SrAsSe [I4/mmm] by ML-r²SCAN → estimated Eg 0.00 eV
VI2Br2 [Immm], (011) surface by ML-r2SCAN+rVV10 → ionization potential (IP) 6.41 eV
TlPb2BiO4 [Cmc21] by ML-HSE06 with spin-orbit coupling → estimated Eg 2.25 eV
In0.125Ga0.875As0.6875P0.3125/Al0.25Ga0.75As0.875Sb0.125 heterostructure, pseudomorphic on In0.125Ga0.875As(001) by ML-HSE06 with spin–orbit coupling (remark: this method failed a lab check) → VBO (first layer relative to the second layer) -0.11 eV
Sr12LaLu23O48 [Cm] by ML-r²SCAN → conduction-band effective mass 0.52 m_0
amorphous P0.61Ba0.39O1.92 by ML-r2SCAN+rVV10 (remark: a learned potential made the glass) → E 39.9 GPa
Pu2Cr2H4Br2O9 [P-1] by ML-r2SCAN+U → shear modulus of elasticity 31.2 GPa
La3RhO7 [Cmcm] by ML-r²SCAN → hole effective mass mp* 4.4 m_0
SrFe2(P2O7)F2 [Pmmn], absolute temperature 300 K by ML-r2SCAN+U → κ_lat without phonon-isotope scattering 1.96 W/m·K
amorphous Si66H17N17 at 2.475 g/cm³ by ML-r2SCAN+rVV10 (remark: a learned potential made the glass) → formation energy E_f -0.10 eV per atom
amorphous Si44Sc42Al14 oxide by ML-r²SCAN (remark: a learned potential made the glass) → energy of formation -3.25 eV per atom
amorphous Si0.77La0.23O1.89 by an ML model of a learned potential → mass density ρm 3.17 g cm⁻³
Zr4ZnSi [P4/mcc], interchange of one Si atom and one Zr atom, charge: 0 by ML-r²SCAN → formation energy of a close antisite pair 2.77 eV
cubic NaCl(100) grown on hexagonal CaIn2P2(10-10), fit 2 by ML-r2SCAN+rVV10 (remark: this method failed a lab check) → separation work 0.23 J/m²
MgCoMn3O8 [C2/m] by ML-r2SCAN+U → E_form -1.92 eV per atom
Fe0.72P0.15Cr0.08W0.05 glass by ML-r²SCAN (remark: a learned potential made the glass) → formation energy E_f 0.02 eV per atom
MgTaGa2Ag4 [F-43m] by ML-GGA-PBEsol → shear modulus of elasticity 23.0 GPa
Sn2Ta2O7 [P2/c], neutral Sn monovacancy, Sn-rich by ML-r²SCAN → defect formation energy 3.10 eV
double-layer NiC2N2Se2 by ML-r2SCAN+rVV10 (remark: this method failed a lab check) → interfacial work of separation 0.231 J/m²
ZrHSCl [R3m] by ML-r2SCAN+rVV10 → estimated Eg 2.41 eV
P4/mmm MnIr(110) on P42/mnm MgH2(101) by ML-r2SCAN+rVV10 with HSE06 band edges (remark: this method failed a lab check) → Schottky barrier to the conduction band 1.83 eV
calcium monoaluminate [P21/c], Si substitutional on Al by an ML model of the study of a defect (r2SCAN, against HSE06's band edges, with one trapped carrier's self-interaction removed) (remark: further charges may be stable) → defect formation energy (DFE) with EF at the center of the band gap, under defect-favoring growth conditions -0.92 eV
amorphous Sb82Mg18 oxynitride with 10% N by ML-HSE (remark: a learned potential made the glass) → estimated gap with tail states 3.06 eV
tetragonal LaOBr(001) grown on hexagonal Mg3BN3(10-10) by ML-r2SCAN+rVV10 (remark: this method failed a lab check) → separation work 0.34 J/m²
barium tungsten oxide [P-1], Cl substitutional on O, at the allowed chemical potentials that minimize its formation energy by ML-r2SCAN with HSE06 band edges (remark: further charges may be stable) → formation energy with the Fermi level at midgap 1.01 eV
monolayer SnO/RuO2(110) interface by ML-r2SCAN+rVV10 → unrelaxed W_sep 1.58 J/m²
In0.375Al0.625As0.5625Sb0.4375/ZnSeTe (Te fraction 0.5625) heterostructure, pseudomorphic on In0.75Ga0.25As(001) by ML-HSE06 with spin–orbit coupling (remark: this method failed a lab check) → CBO (second layer relative to the first layer) 0.03 eV
CdZn7Se8 [F-43m], Li substitutional on Cd by ML-r2SCAN with HSE06 band edges (remark: further charges may be stable) → (0/-1) thermodynamic transition level above the valence band edge 0.13 eV
elemental bismuth [R-3m], dilute Au impurity by ML-r2SCAN+rVV10 → ΔH_sol (elemental solute reference) 0.82 eV
lead zirconate titanate 50/50 [I4mm], Ag substitutional on Pb by an ML model of the study of a defect (r2SCAN, against HSE06's band edges) (remark: further charges may be stable) → defect formation energy (DFE) with EF at the center of the band gap, under defect-favoring growth conditions 0.48 eV
K4(SiO3)2·3H2O [C2/c] by ML-HSE → optical permittivity ε_opt 2.27
cadmium metaborate [P21/c] by ML-r²SCAN → hole effective mass mp* 4.7 m_0